Estimated by a model fitted to DFT

Within surrogate HSE, V_Si-mediated Zn_Si diffusion in 4H-carborundum (neutral charge state) is found to have a migration barrier of 5.56 eV.